Output of a DFT surrogate for known or invented materials

With ML-r2SCANh, we obtain for Bi15FeV16O64 (space group I-4m2) an estimated E_gap of 3.29 eV.

With ML-HSE06, on the structure from r2SCAN+U, we obtain for AgTiTeSe₅O₅ (space group R3, No. 146) an electronic dielectric constant of 6.21.

With ML-r2SCAN with hybrid band edges, we obtain for GaN with a Sc₀.₈Al₀.₂O₁.₅ overlayer (remark: a learned potential made the glass; this method failed a lab check) a conduction band offset (insulator relative to the semiconductor) of 1.91 eV.

With ML-r2SCAN+rVV10 with HSE06 band edges, we obtain for Ni (111)/scheelite-type LiYF₄ (101) a barrier height Φ_Bn of 4.29 eV.

With ML-r2SCAN, we obtain for HfNb3TeSe (space group P4mm) an estimated E_gap of 0.00 eV.

Calculations on CoLaO₃ (space group F4̄3m, No. 216) with ML-r2SCAN yield an optical dielectric constant calculated with r2SCAN of 8.8.

Calculations on the (3 1 2̄) surface plane of SnAu₂CdSe₃S (space group Cm, No. 8) (from the bulk band edges) with ML-HSE06 yield an IP of 6.02 eV.

Calculations on RhPd₁₀SnV₂Ca (space group P6̄m2, No. 187) with ML-r2SCAN yield a ΔE_f of -0.37 eV atom⁻¹.

Calculations on Cl on O's site in Ba2Zr7O16 (space group R-3) with ML-r2SCAN with HSE06 band edges (remark: further charges may be stable) yield a (0/+) thermodynamic transition level above the valence band edge of 4.72 eV.

Calculations on a Cd (0001) contact to ML PtSe₂ with ML-r2SCAN+rVV10 yield an energy per unit area to separate the interface into unrelaxed slabs of 0.57 J m⁻².

Calculations on amorphous Sb29Ge26Se45 with ML-r2SCAN+rVV10 (remark: a learned potential made the glass) yield an E_form of -0.09 eV atom⁻¹.

With ML-r2SCAN, we obtain for Rh₉FeSc₁₂C₂ (space group Cm, No. 8) a ΔE_f of -0.80 eV atom⁻¹.

With ML-r2SCAN, we obtain for the (1 1 1) surface plane of Cs₂SiH₆ (space group Fm3̄m, No. 225) an IP of 3.86 eV.

With ML-HSE06, we obtain for the point defect Cl(O) in MoO₃ (space group Pna2₁, No. 33) (remark: further charges may be stable) a (0/+) thermodynamic transition level above the valence band edge of 2.71 eV.

With ML-r2SCAN+rVV10, we obtain for Ni (001)/Co-terminated FeSi-type CoSi (111) (remark: this method failed a lab check) a separation work of 4.22 J m⁻².

With ML-r2SCAN, we obtain for CoGd₃Tb₂Se₆O₃ (space group P2₁, No. 4) a hole effective mass of 0.92 m0.

Calculations on Rh₅Cr₅Se₆F₂ (space group Fm3̄m, No. 225) with ML-r2SCAN yield an unscreened plasma frequency of 1.67 eV.

Calculations on Ni3Al on amorphous Al2O3 with ML-r2SCAN (remark: a learned potential made the glass; this method failed a lab check) yield an effective workfunction Φ_eff of 4.26 eV.

With ML-r2SCAN, we obtain for Re₃Ta₃N (space group Fd3̄m, No. 227) a ΔE_f of -0.55 eV atom⁻¹.

With ML-RPBE, we obtain for the (11-20) surface of V2Mn3B (space group P-3m1) a RPBE ΔE_ads(*O) of -1.93 eV.

Calculations on the point defect Al(Ta) in TaAlO₄ (space group P6₃, No. 173) with ML-HSE06 (remark: further charges may be stable) yield a (-/0) thermodynamic transition level above the valence band edge of 1.75 eV.

With ML-r2SCAN+rVV10 with HSE06 band edges, we obtain for a Sb (011̄2) contact to ML GaTe (remark: this method failed a lab check) a barrier height Φ_Bn of 0.65 eV.

With ML-r2SCAN+rVV10, we obtain for Tl₄K₈Te₄S₃O (space group Cmmm, No. 65) (remark: without LO-TO splitting) an ω_max(Γ) of 388 cm⁻¹.

Calculations on CaPtGa6 (space group P4/mmm) with ML-r2SCAN yield a modulus of rigidity of 27.9 GPa.

Calculations on Ba2MgS2Br2 (space group I4/mmm) with ML-r2SCAN+rVV10 yield a hole effective mass of 1.26 m0.

Calculations on Ti₁₄Re₄InO₁₄I₃ (space group C2/c, No. 15) with ML-HSE06 yield an estimated E_gap of 0.68 eV.

With ML-r2SCAN+rVV10, we obtain for Sn₀.₅₁Ga₀.₂₇In₀.₂₂O₁.₇₅₅ glass (remark: a learned potential made the glass) a density ρ of 6.39 g/cc.

With ML-r2SCAN+U, we obtain for the (120) surface of BaCdAlF7 (space group P21/c) an IP of 8.46 eV.

Calculations on the (1 1 1) surface plane of CuPdDy₂ (space group Fm3̄m, No. 225) with ML-r2SCAN yield a WF of 2.93 eV.

With ML-r2SCAN+rVV10, we obtain for Lu₂O₃-doped P₂O₅ glass (24 mol% Lu₂O₃) (remark: a learned potential made the glass) a tensile modulus of 56 GPa.

With ML-r2SCAN, we obtain for the (10-11) surface of BiMgO3 (space group R3) an IP of 5.29 eV.

Calculations on a dilute Cu impurity in body-centered cubic V with ML-r2SCAN yield a ΔH_sol (elemental solute reference) of 0.25 eV.